# Values estimated by a neural network for known or invented materials (not simulated directly)

[ML-r2SCAN meta-GGA] Ge1 O4 Rb4 (P-1), at 300 K: lattice thermal conductivity along the c axis = 0.68 W/m·K
[ML-r2SCAN meta-GGA] Ga6 Mg4 O18 Pb1 Tl2 (R3), at 300 K: lattice thermal conductivity along the c axis = 5.9 W/m·K